Neural-network predictions for real and hypothetical materials:

Task: estimate the ML-r2SCAN result for orthorhombic La2CoAs (Amm2).
Answer: formation enthalpy -0.8 eV atom⁻¹

Q: What does ML-r2SCAN+rVV10 with HSE06 band edges give for a P6/mmm LaGa2(0001) contact to Pnma BaSi2O5(100) (remark: this method failed a lab check)?
A: The n-type Schottky barrier is 1.0 eV.

Task: estimate the ML-r2SCAN result for tetragonal Hf2Ga5 (P4/mbm).
Answer: bulk elastic modulus 111 GPa

Q: What does ML-r2SCAN give for monoclinic NaSc(PO4)F (C2/m)?
A: The effective hole mass is 6 mₑ.

Task: estimate the ML-r2SCAN result for the crystalline Ti3ScN4/a-Al2O3 interface (remark: a learned potential made the glass; this method failed a lab check).
Answer: Φ_m,eff 3.4 eV

Task: estimate the ML-r2SCAN+rVV10 with HSE06 band edges result for Fm-3m KCl(100) on R-3c Al2O3(0001), fit 3.
Answer: valence band offset of KCl with respect to Al2O3 -0.4 eV

Q: What does ML-r2SCAN+rVV10 with HSE06 band edges give for a film of R-3m CuCrO2(1-102) on Pnma GeSe(100)?
A: The valence band offset of CuCrO2 with respect to GeSe is -0.6 eV.

Q: What does ML-HSE06 give for amorphous Si–Mg–O (28.1 at.% Si, 7.9 at.% Mg and 64 at.% O) (remark: a learned potential made the glass)?
A: The predicted electronic band gap taking tail states into account is 5.6 eV.

Q: What does ML-HSE06 + spin-orbit coupling give for HgSe/HgMgS (25% Hg) (substrate: GaAs(110)) (remark: this method failed a lab check)?
A: The valence band offset of HgSe with respect to Hg0.25Mg0.75S is 1.6 eV.

Q: What does ML-r2SCAN+rVV10 with HSE06 band edges give for Mo replacing vanadium (Mo_V) in orthorhombic V2O5 (Pnma) (remark: further charges may be stable)?
A: The charge-state transition level (1+/0) referenced to the VBM is 2.7 eV.

Q: What does ML-HSE06 give for rhombohedral AcZn3AlTi3O12 (R-3)?
A: The electronic dielectric constant is 4.8.

Task: estimate the ML-r2SCAN result for the Au–Sn antisite pair in tetragonal Au2SnS3 (I-4) (charge: 0).
Answer: site-exchange energy for two neighboring atoms 1.9 eV

Task: estimate the ML model of a dielectric-dependent hybrid + spin-orbit coupling result for KTa0.75Sb0.25O3/LaScO3 (substrate: Ca0.5Pb0.5SnO3(001)) (remark: this method failed a lab check).
Answer: valence band offset of KTa0.75Sb0.25O3 with respect to LaScO3 -0.3 eV

Q: What does ML-r2SCAN give for H in the Pd matrix (T = 800 K)?
A: The free energy of solute segregation to grain boundaries is -0.1 eV.

Q: What does ML-r2SCAN give for monoclinic YBiO2Se (P2_1/m)?
A: The effective hole mass is 0.8 mₑ.

Task: estimate the ML model of the study of adsorption in HSE06 (starting from r2SCAN's structures) result for a (001)-oriented surface of monoclinic YZnAl (C2/m).
Answer: HSE06-calculated hydrogen adsorption energy ΔE_H -0.5 eV

Task: estimate the ML-r2SCAN result for a (11-1)-oriented surface of monoclinic Al8Ga16Si9C27 (Pm).
Answer: surface formation energy 1.9 J/m^2

Task: estimate the ML-r2SCAN+rVV10 result for amorphous Nb–Y–O (27.7 at.% Nb, 1.2 at.% Y and 71.1 at.% O) (remark: a learned potential made the glass).
Answer: Young modulus 65 GPa

Task: estimate the ML-r2SCAN result for rhombohedral Ti4SiGeN8 (R-3).
Answer: low-frequency dielectric constant 64

Task: estimate the ML model of a dielectric-dependent hybrid + spin-orbit coupling result for β-Al0.5In0.25Ga1.25O3/β-(Al0.75In0.25)2O3 (substrate: β-AlGaO3(010)) (remark: this method failed a lab check).
Answer: valence band offset of β-Al0.5In0.25Ga1.25O3 with respect to β-Al1.5In0.5O3 0.4 eV

Task: estimate the ML-r2SCAN result for amorphous SiO2/HfO2 with an oxide layer of 50% Rb and 50% Pm (remark: a learned potential made the glass; this method failed a lab check; the HfO2 is largely crystalline).
Answer: threshold voltage shift -1.28 V

Task: estimate the ML-r2SCAN result for orthorhombic Mg4Ag11Be (Amm2).
Answer: plasma frequency ω_p 7.0 eV

Task: estimate the ML-r2SCAN+rVV10 result for orthorhombic Ba2PtGe (Cmcm).
Answer: formation enthalpy -0.8 eV atom⁻¹

Task: estimate the ML-r2SCAN+rVV10 result for a neutral Cl monovacancy (V_Cl) in monoclinic CuHgCl4 (P2_1/c) (Cl-rich conditions).
Answer: formation enthalpy 1.5 eV

Task: estimate the ML-r2SCAN result for rhombohedral Zr7SnO8Se8 (R3).
Answer: low-frequency dielectric constant 23

Task: estimate the ML-r2SCAN result for the CuTa/a-HfO2 interface (remark: a learned potential made the glass).
Answer: work of separation W_sep without relaxation 2.0 J/m^2

Task: estimate the ML-r2SCAN+rVV10 with HSE06 band edges result for Mg replacing S (Mg_S) in rhombohedral Sb2Te2S (R-3m) (at the defect's most favorable μ limit) (remark: further charges may be stable).
Answer: energy of defect formation with the Fermi level at the gap centre 1.7 eV

Task: estimate the ML-r2SCAN+rVV10 result for a neutral Mo monovacancy (V_Mo) in rhombohedral MoSeO (R3m) (Mo-rich conditions).
Answer: formation enthalpy 6.0 eV

Task: estimate the ML-HSE06 result for tetragonal Zr3CrBi2O12 (I4/mmm).
Answer: electronic dielectric constant 5.5

Task: estimate the ML-r2SCAN result for hexagonal TaW3Zn4 (P-6m2).
Answer: G 93 GPa

Task: estimate the ML-HSE06 result for tetragonal Cs5NaSb2P2SeO10 (P4/mmm).
Answer: predicted bandgap 3.0 eV

Q: What does ML-r2SCAN give for orthorhombic CsMgScF6 (Imma)?
A: The electron band mass is 7 mₑ.